Estimated by a model fitted to DFT

monoclinic HfO2 (space group P21/c), C on Hf's site next to Sn on Hf's site by estimated HSE06 (remark: shallow levels aren't counted) => (4-/6-) charge transition level above the VBM 5.47 eV
wurtzite AlN, nitrogen–carbon defect pair (Nᵢ–C_N) by ML-estimated HSE06 (remark: shallow levels aren't counted) => (2+/+) charge transition level above the VBM 1.57 eV
wurtzite GaN (space group P63mc), interstitial Cu next to interstitial N by estimated HSE06 (remark: shallow levels aren't counted) => (+/0) charge transition level above the VBM 1.8 eV
4H-SiC (space group P63mc), Cl on C's site next to Sb on Si's site by ML-HSE06 (remark: shallow levels aren't counted) => (+/0) charge transition level above the VBM 2.44 eV
beta-Ga₂O₃, potassium–sulfur defect pair (Kᵢ–S_O) by surrogate HSE06 (remark: shallow levels aren't counted) => (3+/+) charge transition level above the VBM 1.29 eV